Estimated by a model fitted to DFT

Ti(0001) [P63/mmc]/NbO(110) [Pm-3m] junction by estimated r2SCAN+rVV10 → work of separation 3.27 J/m²
MgAu(110) [Pm-3m]/BaTiO3(110) [P4mm] junction by estimated r2SCAN+rVV10 (remark: this method failed a lab check: work of separation) → work of separation 1.15 J/m²
Zr2InN(0001) [P63/mmc]/Mo5Ge3(101) [I4/mcm] junction by estimated r2SCAN+rVV10 → work of separation 4.11 J/m²
Fm-3m ScSe(100) on P63/mcm Hf5Si3(10-10) by estimated r2SCAN+rVV10 → work of separation 1.94 J/m²
TaS2(0001) [P63/mmc]/AgLaOS(001) [P4/nmm] junction by estimated r2SCAN+rVV10 (remark: this method failed a lab check: work of separation) → work of separation 0.99 J/m²
NiAl(110)/TiSi(001) (FeB type) by estimated r2SCAN+rVV10 (remark: this method has passed no lab check, and failed one on pairs that react) → work of separation 2.83 J/m²
Cmcm YGe3(021) on Pnma SrCO3(001) by estimated r2SCAN+rVV10 (remark: this method failed a lab check: work of separation) → work of separation 0.42 J/m²
YGe3(010) [Cmcm]/CdS(110) [F-43m] junction by estimated r2SCAN+rVV10 (remark: this method failed a lab check: work of separation) → work of separation 1.43 J/m²
R-3m Bi(01-12) on Pm-3m SmRh(110) by estimated r2SCAN+rVV10 → work of separation 1.68 J/m²
RbHoO2(0001) [R-3m]/InN(0001)B [P63mc] junction by estimated r2SCAN+rVV10 → work of separation 0.99 J/m²
SrHfO3(101) [Pnma]/GaAs(100) [F-43m] junction by estimated r2SCAN+rVV10 → work of separation 1.37 J/m²
TiB2(10-12) [P6/mmm]/Ti(10-10) [P63/mmc] junction by estimated r2SCAN+rVV10 → work of separation 6.06 J/m²